Estimates for ideal, clean interfaces

estimated r²SCAN+rVV10 run on chromium(110)/tin dioxide (110) (rutile type) (remark: this method failed a lab check: a work of adhesion's change between two substrates) finished: W_sep = 2.86 J m⁻²